Estimates, from a fitted model

Each compound, then its ML-estimated resistivity [μΩ cm]
CeZn0.3In3.7Pt = 42.5
DyCo2CF2 = 95
Hf17Ge31 = 117
La0.01Nd0.99 = 72
Sn4Pd3 (#12) = 28.2
Lu0.99Nd0.01Pd3 = 15.7
CaP12Fe4 = 312
YbCuIn (#62) = 30.4
Al2MnGa = 54
Ca0.99Eu0.01Co0.624Ni1.266As2 = 55
CoRu2C = 62
Cr3Te3.94S0.06 = 1103
ScV2 = 81
PrGeAu = 139
HfTiTaNbC4 = 53
NdCoC = 136
Sm2Ca9NiGe2 = 105
GePt2 = 11.6
Ru0.95Fe0.05 = 11.8
ScP0.05As0.95 = 73
LuNi3 = 45.3
AlSiAu5 = 34.6
NaFe2Pt2 = 37.1
Eu2IrGe3 = 280
CrAs0.65Sb0.35 = 99
Co6Ni3Bi2Se15 = 232
NiPb2 = 30.6
Li4Fe3 (#12) = 42.0
Ba0.25Sr0.75Bi3 = 124
MgFe2As2 = 406
YbSmSb = 132
Zr2InB = 35.3